ML estimates for materials that may not exist.

When the Sb (01-12)–1L MoSSe (Se side down) interface is calculated with ML-r2SCAN+rVV10, the ideal work of separation (unrelaxed) is 0.36 J/m^2. When the BBe3Pd2 (0001) surface (P6_3/mmc) is calculated with ML-r2SCAN, the surface energy is 1.66 J/m^2. When the Ti-terminated tetragonal perovskite-structured PbTiO3 (100)–W (110) interface is calculated with ML-r2SCAN+rVV10 with HSE06 band edges, the n-type Schottky barrier is 0.41 eV. We ran ML-r2SCAN+rVV10 on the TaN (100)–1L HfSe2 interface and found that its ideal work of separation (unrelaxed) is 1.52 J/m^2.